# Neural-network predictions for materials that may not exist

At the ML-r²SCAN level, TiCa2O2S2 (P21/m, monoclinic) (at 300 K) shows a 100 × κC/(κP + κC) of 8.
According to ML-r²SCAN with HSE06's shift, amorphous Te0.72Si0.28O2 (remark: a learned potential made the glass; this method failed a lab check) has a refractive index (633 nm) of 2.00.
At the ML-r²SCAN level, ZrTi5N5 (C2/m, monoclinic) shows a bulk modulus B of 246 GPa.
According to ML-r²SCAN+rVV10, CuGd2NaSe4 (Pmmm, orthorhombic) (at 300 K) has a median phonon group velocity (heat-carrying modes) of 1.9 km s⁻¹.